Estimated by a model fitted to DFT

With ML-predicted r²SCAN+rVV10, we obtain for Pm-3m VIr3(111) on P4/mbm Nb3Si2(110) a work of separation of 5.18 J/m².
With ML-predicted r²SCAN+rVV10, we obtain for SrCaSi(100) on top of GdVO4(110) a work of separation of 1.15 J/m².
With ML-predicted r²SCAN+rVV10, we obtain for Ir(100) on top of Ni2Si(101) a work of separation of 4.98 J/m².
Calculations on ZrPtGe(001) on top of Ag2BaS2(10-11) with ML-predicted r²SCAN+rVV10 (remark: this method failed a lab check: work of separation) yield a work of separation of 1.31 J/m².
With ML-predicted r²SCAN+rVV10, we obtain for Ag(110) on top of rhombohedral BaTiO3(11-20) (remark: this method failed a lab check: work of separation) a work of separation of 0.88 J/m².
Calculations on ScPtSb(110) on top of RbCaF3(110) with ML-predicted r²SCAN+rVV10 yield a work of separation of 1.31 J/m².
With ML-predicted r²SCAN+rVV10, we obtain for K2PtCl4(100) on top of TlSe(100) a work of separation of 0.2 J/m².
Calculations on Cmcm ScGe2(021) on P6/mmm LaGa2(0001) with ML-predicted r²SCAN+rVV10 yield a work of separation of 2.52 J/m².
With ML-predicted r²SCAN+rVV10, we obtain for Ba4Sb2O(001) on top of Gd3NbO7(010) a work of separation of 0.85 J/m².
Calculations on TbMg(110) on top of Nb3Te4(10-10) with ML-predicted r²SCAN+rVV10 yield a work of separation of 1.88 J/m².
With ML-predicted r²SCAN+rVV10, we obtain for Nb3Al2C(110) on top of Ni(100) a work of separation of 4.35 J/m².
Calculations on FePt(101) on top of LaH2(111) with ML-predicted r²SCAN+rVV10 yield a work of separation of 2.55 J/m².
With ML-predicted r²SCAN+rVV10, we obtain for a Ni(001)/TiAl-terminated antiperovskite-structured Ti3AlN(111) stack (remark: this method has passed no lab check, and failed one on pairs that react) a work of separation of 5.14 J/m².
With ML-predicted r²SCAN+rVV10, we obtain for Cu2HgSiTe4(110) on top of ZnTe(110) a work of separation of 0.57 J/m².
Calculations on VNi3(101) on top of Ge(111) with ML-predicted r²SCAN+rVV10 (remark: this method failed a lab check: work of separation) yield a work of separation of 3.62 J/m².
Calculations on Hf(10-10) on top of GaF3(01-12) with ML-predicted r²SCAN+rVV10 (remark: this method failed a lab check: work of separation) yield a work of separation of 2.8 J/m².
Calculations on TaNi3(001) on top of Au(111) with ML-predicted r²SCAN+rVV10 yield a work of separation of 3.32 J/m².
Calculations on Nb5N6(10-10) on top of Bi3Se4(0001) with ML-predicted r²SCAN+rVV10 yield a work of separation of 2.09 J/m².
With ML-predicted r²SCAN+rVV10, we obtain for Y5Ge3(0001) on top of ThNi2(0001) a work of separation of 3.28 J/m².
With ML-predicted r²SCAN+rVV10, we obtain for I-42d CuGaSe2(110) on Fm-3m Na2Se(110) a work of separation of 0.48 J/m².
Calculations on Y2C3(100) on top of MgAu(100) with ML-predicted r²SCAN+rVV10 yield a work of separation of 1.96 J/m².
With ML-predicted r²SCAN+rVV10, we obtain for IrO2(101) on top of Cs2HgO2(001) (remark: this method failed a lab check: work of separation) a work of separation of 0.54 J/m².
Calculations on NiO(100) on top of BaAgP(10-12) with ML-predicted r²SCAN+rVV10 yield a work of separation of 0.82 J/m².
With ML-predicted r²SCAN+rVV10, we obtain for a Pb(001)/B-terminated rhenium diboride-structured ReB2(0001) stack (remark: this method has passed no lab check, and failed one on pairs that react) a work of separation of 0.92 J/m².
With ML-predicted r²SCAN+rVV10, we obtain for Mo2C(101) on top of monoclinic MoTe2(001) a work of separation of 1.92 J/m².
With ML-predicted r²SCAN+rVV10, we obtain for Cu2ZnGeSe4(001) on top of SrF2(110) a work of separation of 0.44 J/m².
With ML-predicted r²SCAN+rVV10, we obtain for Ca(111) on top of CuAl2(101) a work of separation of 1.86 J/m².
Calculations on InGaO3(11-20) on top of KMnF3(100) with ML-predicted r²SCAN+rVV10 yield a work of separation of 1.45 J/m².
Calculations on HfMo2(110) on top of TeO3(01-12) with ML-predicted r²SCAN+rVV10 (remark: this method failed a lab check: work of separation) yield a work of separation of 7.55 J/m².
With ML-predicted r²SCAN+rVV10, we obtain for SiTe2(10-10) on top of FeSn(20-21) a work of separation of 1.31 J/m².
Calculations on hexagonal La(0001) on top of MoP(10-10) with ML-predicted r²SCAN+rVV10 yield a work of separation of 3.52 J/m².
Calculations on Mo(110) on top of Pt5Se4(001) with ML-predicted r²SCAN+rVV10 yield a work of separation of 2.93 J/m².